formula, space group, case, functional, remark, result
interface between a-BO0.91N0.39 and InGaAs2, -, -, ML-r²SCAN with hybrid band edges, a learned potential made the glass; this method failed a lab check, electron barrier height 4.71 eV
Sb2OS2, R-3m, (0001) surface, ML-RPBE, -, E_ads of OH (RPBE) 1.50 eV
CdInSiAs3, P21, (001) surface, ML-r2SCAN, -, surface formation energy 0.55 J/m²
AlSi7H6, P-43m, -, ML-r2SCAN, -, bulk elastic modulus 43.5 GPa
MnIrO4, Cmmm, -, ML-HSE06, -, estimated E_gap 0.00 eV
"a-SiYON (31.7 at.% Si, 3.1 at.% Y, 59.3 at.% O and 5.9 at.% N)", -, -, ML-r²SCAN+rVV10, a learned potential made the glass, ΔEf -2.83 eV/atom
Pd2RhS2, "Ibam, #72", "pair of Pd_Rh and Rh_Pd antisite defects, charge: 0", ML-r2SCAN, -, antisite pair formation energy (nearby sites) 0.85 eV
MnPd4Hf, P21/m, (100) surface, an ML model of the study of adsorption in HSE06 (starting from r²SCAN+rVV10's structures), -, S adsorption energy (HSE06) -1.82 eV
Zr2SnN, "R-3m, #166", (0001)-oriented surface, ML-RPBE, -, ΔE_H (RPBE) -1.11 eV
K4NiAs2S8, P-1, -, ML-HSE06, -, estimated E_gap 2.79 eV
Cs2PdSe2, Immm, "(011) surface, from the bulk band edges", ML-HSE06, -, VBM depth below vacuum 3.40 eV
In0.125Al0.5Ga0.375N/GaN heterojunction (substrate: GaN(0001)), -, -, ML-HSE06 + spin-orbit coupling, this method failed a lab check, Ev(first layer) - Ev(second layer) -0.18 eV
gillespite-type CaCrSi4O10, -, "migration of the chromium interstitial, ion charge: 1, path: the easiest", ML-HSE06 on a learned potential's paths, -, migration energy barrier 1.63 eV
Sc2TaCo9, "C2/m, #12", -, ML-r2SCAN, -, shear modulus G 56 GPa
SrRhPb, Pnma, "neutral Sr vacancy, Sr-rich", ML-r2SCAN, -, defect formation energy 2.70 eV
BaZr0.5Ti0.5O3/Ba0.5Ca0.5TiO3 on Ba0.5Ca0.5Hf0.5Ti0.5O3(001), -, -, an ML model of a dielectric-dependent hybrid + spin-orbit coupling, this method failed a lab check, Ev(first layer) - Ev(second layer) -0.35 eV